Surrogate-model predictions

## bixbyite In2O3 (Ia-3), K on In's site next to Si on In's site
ML-estimated HSE06 results
binding energy of the complex formed via K_In(0) + Si_In(+1) → K_In–Si_In(+1): 1.23 eV

## α-quartz SiO2, one Nb atom in place of a host Si atom as a nearest neighbour of the Ga-on-Si substitution
ML-estimated HSE06 results
remark: shallow levels aren't counted
transition level above valence band (0/-1): 5.66 eV

## HfZrO4 (Pc), migration of interstitial Mn, ordered ferroelectric, charge +1
ML-r2SCAN results
diffusion barrier: 2.01 eV

## litharge-type SnO, N on O's site next to interstitial Cr
estimated HSE06 results
remark: shallow levels aren't counted
ε(+2/+1) referenced to the valence band edge: 0.41 eV

## zinc-blende CdTe, C-on-Te substitution paired with the I-on-Te substitution at nearest-neighbour distance
ML-HSE06 results
defect-pair binding energy for C_Te(0) + I_Te(+1) → C_Te–I_Te(+1): 0.27 eV

## zircon, ZrSiO4, Bi_i with charge -1
ML-estimated r2SCAN results
migration barrier: 0.5 eV

## wurtzite GaN, As occupying one N site with an extra Cu atom between lattice sites as its nearest neighbour
estimated HSE06 results
Fermi-level-dependent binding energy at mid-gap: 0.33 eV

## monoclinic HfO2 (P21/c), nearest-neighbour configuration of O at a site normally held by Hf and a vacancy on the Hf sublattice
ML-estimated HSE06 results
complex binding energy, O_Hf(+1) + v_Hf(0) → O_Hf–v_Hf(+1): 1.03 eV

## hafnon, HfSiO4, +1 state of interstitially diffusing Sb
surrogate HSE06 results
migration barrier: 0.64 eV

## diamond-cubic Ge (Fd-3m), interstitial K next to a Na atom at an interstitial site
estimated HSE06 results
binding energy (positive if they attract) (between neutral defects): 0.04 eV

## h-BN, substitutional Li on the B site paired with Cu on the B sublattice at nearest-neighbour distance
estimated HSE06 results
pair binding energy (Cu_B(-1) + Li_B(-2) → Cu_B–Li_B(-3)): -0.74 eV

## wurtzite AlN (P63mc), first-neighbour pair formed by a single Fe atom replacing Al and the Sc-on-Al substitution
ML-estimated HSE06 results
neutral complex dissociation energy: 0.05 eV

## 2H-WS2 (P63/mmc), Sc_W substitution paired with a Ni_i interstitial
surrogate HSE06 results
binding energy when E_F lies at mid-gap: 1.24 eV

## silicon, nearest-neighbour pair of a single Cr interstitial and the Fe_i defect
ML-estimated HSE06 results
remark: shallow levels aren't counted
+2/+1 thermodynamic level below the CBM: 0.71 eV

## sphalerite (ZnS), Y at a site normally held by Zn paired with the Na_i defect at nearest-neighbour distance
ML-predicted HSE06 results
charge-conserving binding energy for Y_Zn(-1) + Na_i(+1) → Y_Zn–Na_i(0): 0.75 eV

## zinc-blende SiC, Ni atom occupying a Si site paired with an extra, interstitial F atom
surrogate HSE06 results
stabilization energy of the pair in Ni_Si(0) + F_i(-1) → Ni_Si–F_i(-1): 0.98 eV